Machine-learning estimates, not calculations

estimated HSE06 run on monoclinic ZrO2 (P21/c), interstitial Cu and a single Sr atom replacing Zr side by side finished: complex binding energy with E_F at mid-gap = 0.82 eV